Estimates, from a fitted model

Columns: ML-estimated maximum zone-centre phonon frequency [cm^-1]; ML-estimated energy of formation [eV/atom]; ML-estimated Young's modulus [GPa]
indium iron telluride In6FeTe2, 176 -0.17 65
lithium europium oxide LiEuO2, 536 -2.95 133
Ti3BC2, 782 -0.98 412
Cs2PbBr6, 191 -1.37 14.5
Dy2TeSO8, 1084 -2.60 100
manganese chromium oxide MnCrO3, 673 -2.21 239
YCo3(BO3)4, 1337 -2.34 196
titanium tin lead oxide Ti0.95Sn0.05PbO3, 759 -2.49 116
Sn0.9Sm0.1S2 [P-3m1], 344 -0.65 52
rubidium gold telluride RbAuTe5, 179 -0.29 26.3
rubidium palladium iodide Rb2PdI4, 196 -1.10 13.0
Sr3Fe2SiSO10, 1148 -2.65 99
lithium copper carbide LiCuC2, 1973 0.21 59
cesium nickel carbide Cs2NiC2 [P-3m1], 1824 -0.01 32.2
Tb2CrBrO4, 658 -3.16 132
RbSiNO, 1170 -1.93 94
lithium scandium bromide LiSc2Br, 336 -0.90 65
CsYS2, 281 -2.17 69
SbTe2Pd5, 205 -0.43 74
K0.98Sr0.02FeMn0.02Zn0.01S1.98, 407 -0.99 30.9
rubidium copper trifluoride, 485 -2.39 69
LiPSe2, 435 -0.63 38.1
Ba2NaClO6, 843 -1.80 90
Co2As0.35V1.65O7, 949 -1.92 124